| formula | symmetry | case | functional | remark | result |
|---|---|---|---|---|---|
| Cu2NiMg8 | C2/m, #12 | - | ML-r2SCAN meta-GGA | - | predicted E_gap 0.00 eV |
| In0.3125Ga0.6875N/ZnO on GaN(10−10) | - | - | ML-HSE06 + spin-orbit coupling | this method failed a lab check | valence band offset (In0.3125Ga0.6875N relative to ZnO) 0.23 eV |
| amorphous Si0.8B0.2O0.853N0.698 | - | - | ML-r²SCAN with HSE06's shift | a learned potential made the glass; this method failed a lab check | predicted optical band gap (Tauc) 5.15 eV |
| F-43m InSb(111)A on R-3 ScCl3(0001) | - | - | ML-r²SCAN+rVV10 | this method failed a lab check | W_sep 0.19 J m⁻² |
| amorphous Si0.8In0.2O1.9 on an InGaAs2 substrate | - | - | ML-r²SCAN with hybrid band edges | a learned potential made the glass; this method failed a lab check | conduction band offset (Si0.8In0.2O1.9 relative to InGaAs2) 2.71 eV |
| ML WS2 on a VN(100) electrode | - | - | ML-r²SCAN+rVV10 | - | work of adhesion W_adh for rigid separation 0.57 J m⁻² |
| GaAu4Ca5 | P4/mmm, #123 | - | ML-r2SCAN meta-GGA | - | heat of formation -0.74 eV atom⁻¹ |
| amorphous As6Se78Te16 | - | - | ML-r²SCAN with HSE06's shift | a learned potential made the glass; this method failed a lab check | predicted optical band gap (Tauc) 1.10 eV |
| β-Al1.25In0.25Ga0.5O3/β-(AlxGa1−x)2O3 (x = 0.625) heterojunction grown on β-Al0.75In0.5Ga0.75O3(010) | - | - | an ML model of a dielectric-dependent hybrid + spin-orbit coupling | this method failed a lab check | valence band offset (β-Al1.25In0.25Ga0.5O3 relative to β-Al1.25Ga0.75O3) -0.08 eV |
| amorphous Sc40H17Ge43 (mass density 1.862 g cm⁻³) | - | - | ML-r²SCAN+rVV10 | a learned potential made the glass | E 74 GPa |
| Ni3Si(100) (Pm-3m) deposited on LiH(100) (Fm-3m) | - | - | ML-r²SCAN+rVV10 with HSE06 band edges | this method failed a lab check | n-type SBH 0.75 eV |
| film of Pt(001) on Si-terminated W5Si3(110) | - | - | ML-r²SCAN+rVV10 | this method failed a lab check | W_sep 4.58 J m⁻² |
| Al2SiO5 | P-1, #2 | gold-for-aluminum substitution, optimal growth conditions for forming the defect | ML-r²SCAN with HSE06 band edges | further charges may be stable | defect formation enthalpy with the Fermi energy at midgap 3.71 eV |
| amorphous Hf39Si10Se39Te12 | - | - | ML-r²SCAN+rVV10 | a learned potential made the glass | E 58 GPa |
| Be7ZnO8 | Cmc21, #36 | - | ML-r2SCAN meta-GGA | - | modulus of elasticity in shear 138 GPa |
| amorphous Sb13Si6Se81 | - | - | ML-r²SCAN+D3 | a learned potential made the glass | predicted bandgap without tail states 1.35 eV |